These calculated values have been blurred a little, so none is exact.

The ΔE_seg (deepest site) that approximate r2SCAN assigns to the Sb impurity in Au at T = 600 K is -0.7 eV.
In this work, the ΔE_seg (deepest site) for the Ga impurity in Pd at T = 650 K at the approximate r2SCAN level is about -0.6 eV.
Question: For Y in Al at 600 K, what is the ΔE_seg (deepest site) in approximate r2SCAN? Answer: about -1.5 eV.
Question: For Te in W at 650 K, what is the ΔE_seg (deepest site) in approximate r2SCAN? Answer: about -2.82 eV.
Modelling P in Ru at 600 K with approximate r2SCAN, one finds that the ΔE_seg (deepest site) is -1.55 eV.
